Within ML-r²SCAN, ScCrGe3 in P63/mmc, No. 194 is found to have a reflectance (650 nm) of 55 %. Within ML-r²SCAN, CrAl5 in R-3c is found to have a reflectance (650 nm) of 64 %. LaGe5TeAs in I4/mmm, No. 139 was studied in ML-r2SCAN+rVV10, where its reflectance (650 nm) equals 55 %. Within ML-r²SCAN, Ba6Pd5Ag in Cmmm, No. 65 is found to have a reflectance (650 nm) of 48 %. Within ML-r²SCAN, Ti2PtSb in Cmcm, No. 63 is found to have a reflectance (650 nm) of 52 %. Ca3Zn4Al2 in C2/m, No. 12 was studied in ML-r²SCAN, where its reflectance (650 nm) equals 69 %. Rb18La3YIn6I4 in Imm2, No. 44 was studied in ML-r²SCAN, where its reflectance (650 nm) equals 38 %. Within ML-r²SCAN, Cu3SbPd2Rh4 in I4/mmm, No. 139 is found to have a reflectance (650 nm) of 66 %.